{"formula": "BaCa2As2", "sg": "P-3m1", "case": "N interstitial (N_i), growth conditions most conducive to defect formation", "xc": "ML-r2SCAN+rVV10 with HSE06 band edges", "remark": "further charges may be stable", "formation energy with Fermi level in mid gap [eV]": 2.0}
{"formula": "non-crystalline B-La-O-N (cation ratio B:La = 62:38, N/(N+O) = 0.23)", "xc": "ML-r2SCAN with HSE06's shift", "remark": "a learned potential made the glass; this method failed a lab check", "predicted Tauc gap [eV]": 4.6}
{"formula": "cubic ZrO2(111)/orthorhombic Ca3SiO(001) heterointerface", "xc": "ML-r2SCAN+rVV10 with HSE06 band edges", "valence offset (film less substrate) [eV]": -5.0}
{"formula": "AlNb5", "sg": "Cmmm", "case": "(1 5 1) surface", "xc": "ML-r2SCAN", "work function [eV]": 4.3}